Values estimated by a neural network for known or invented materials.

crystal; space group; theory; result
KLa3Cu2Rh2O12; P-4m2; ML-r2SCAN+U; plasma energy 1.38 eV
YHfAl2; Cmcm; ML-r2SCAN meta-GGA; plasma energy 3.12 eV
Ca2PdCu3Sn4; P-4m2; ML-r2SCAN meta-GGA; plasma energy 5.59 eV
Ni2AgSn7Ir14; P-31m; ML-r2SCAN meta-GGA; plasma energy 3.12 eV
Ba3Ga2; C2/c; ML-r2SCAN meta-GGA; plasma energy 1.59 eV
CaZnIr2; Cmcm; ML-r2SCAN meta-GGA; plasma energy 3.50 eV
Sr9Zn4GaNiRu; R3m; ML-r2SCAN meta-GGA; plasma energy 1.95 eV
Sc2BSi2; P4/mbm; ML-r2SCAN meta-GGA; plasma energy 3.42 eV
W2Ir9Pt; P4/mmm; ML-r2SCAN meta-GGA; plasma energy 4.95 eV
Ba6PdAu; R-3; ML-r2SCAN meta-GGA; plasma energy 1.79 eV
V10In6N; P-31m; ML-r2SCAN meta-GGA; plasma energy 1.56 eV
Cd3GeSb2Ru4Rh2; Pmm2; ML-r2SCAN, from the Fermi surface; directionally averaged Drude plasma energy 3.60 eV
LaHf2Zr2ScPt2; R3m; ML-r2SCAN meta-GGA; plasma energy 2.64 eV
HfPtNiZn; R-3; ML-r2SCAN meta-GGA; plasma energy 2.66 eV
ZrCrIr; Pnma; ML-r2SCAN meta-GGA; plasma energy 2.12 eV
La2CuIn3; Pmm2; ML-r2SCAN meta-GGA; plasma energy 3.21 eV
FePdRhAu; Pmmm; ML-r2SCAN meta-GGA; plasma energy 5.33 eV
Li8Bi9I; Immm; ML-r2SCAN+rVV10, from the Fermi surface; directionally averaged Drude plasma energy 5.21 eV
Eu6Cd5Zn; Cmmm; ML-r2SCAN meta-GGA; plasma energy 3.07 eV
Pd2Au3Ga2; C2/m; ML-r2SCAN meta-GGA; plasma energy 6.19 eV
CaAuTi; F-43m; ML-r2SCAN, from the Fermi surface; directionally averaged Drude plasma energy 2.37 eV
Th6Cd23Sb; Fm-3m; ML-r2SCAN meta-GGA; plasma energy 2.74 eV
Ni6AlBi; P4/mmm; ML-r2SCAN meta-GGA; plasma energy 2.22 eV
BaCaGa6Ir8Pd6; P-4m2; ML-r2SCAN meta-GGA; plasma energy 3.17 eV